{"compound": "a-ZrO2 with a PdZr overlayer, with 4.5 interfacial O atoms per nm²", "method": "ML-DFT-r2SCAN", "remark": "a learned potential made the glass; this method failed a lab check", "effective work function (EWF) [eV]": 3.69}